Surrogate-model predictions

According to ML-predicted HSE06, a nearest-neighbor pair of P replacing an Al atom and N on the O site in alpha-Al2O3 [R-3c] has a neutral-state association energy of 3.35 eV.
At the ML-HSE06 level, the Ti_Zr substitutional defect directly beside a single C atom replacing O in HfZrO4 [Pc] (an ordered alloy) shows a pair binding energy (C_O(+4) + Ti_Zr(0) → C_O–Ti_Zr(+4)) of 1.23 eV.
According to ML-HSE06, substitutional P on the Hf sublattice beside Al at a Hf site in HfO2 [Pca21] has a stabilization energy of the pair in Al_Hf(+1) + P_Hf(+1) → Al_Hf–P_Hf(+2) of 0.72 eV.
According to ML-predicted HSE06, Ca on Ti's site next to Cu on Ti's site in anatase (TiO2) has a binding energy for all-neutral constituents of 0.89 eV.
At the ML-HSE06 level, Be at a Ga site paired with a Lu_Ga substitution in wurtzite GaN (remark: shallow levels aren't counted) shows a charge transition level (0/-1) below the conduction band minimum of 2.66 eV.
At the estimated r2SCAN level, the +3 state of mobile interstitial In in Cu2O (cuprite) shows an activation energy for migration of 0.62 eV.
According to surrogate HSE06, the Na_i defect next to one P atom in place of a host Si atom in diamond cubic Si [Fd-3m] has a binding energy for P_Si(+1) + Na_i(+1) + 2 e⁻ → P_Si–Na_i(0) of 0.07 eV.
According to ML-estimated HSE06, the first-neighbour pair formed by a single Na interstitial and Be occupying one La site in hexagonal La2O3 [P-3m1] has a binding energy of the -2 complex of 1.18 eV.
At the estimated HSE06 level, Si on the Ge site paired with interstitial Li in rutile GeO2 [P42/mnm] shows a binding energy (positive if they attract) (Si_Ge(0) + Li_i(+1) → Si_Ge–Li_i(+1)) of 0.08 eV.
At the estimated HSE06 level, an extra, interstitial Ni atom beside the Al vacancy in wurtzite AlN shows a binding energy (positive if they attract) (Fermi level at the valence band's top) of 1.39 eV.
According to ML-HSE06, a Nb_Zr substitution beside a Mg_Zr substitution in m-ZrO2 (remark: shallow levels aren't counted) has a +2/+1 level relative to the VBM of 0.51 eV.
At the surrogate HSE06 level, a Ti atom occupying an In site next to a Cr atom at an interstitial site in InGaZnO4 [P2/m] (an ordered alloy) shows a binding energy (positive if they attract) (Ti_In(+1) + Cr_i(0) → Ti_In–Cr_i(+1)) of 0.22 eV.
According to ML-predicted HSE06, a Ni atom occupying a Mo site paired with substitutional Te on the S sublattice in 2H-MoS2 [P63/mmc] has a binding energy for Ni_Mo(0) + Te_S(0) → Ni_Mo–Te_S(0) of 0.41 eV.
According to surrogate HSE06, Mg occupying one Zn site and N occupying one O site on neighbouring sites in wurtzite ZnO (remark: shallow levels aren't counted) has a transition level below conduction band (0/-1) of 0.97 eV.
According to ML-predicted HSE06, the complex formed by vanadium at a substitutional site and carbon at a substitutional site in diamond-cubic Ge [Fd-3m, #227] has an E_bind (positive = bound) for C_Ge× + vanadium_Ge′ ⇌ (C_Ge–vanadium_Ge)′ of 0.47 eV.
According to ML-estimated HSE06, tin substituting for silicon beside aluminum in place of one silicon atom in beta-Si3N4 [P63/m] (remark: shallow levels aren't counted) has a transition level above valence band (0/-1) of 0.68 eV.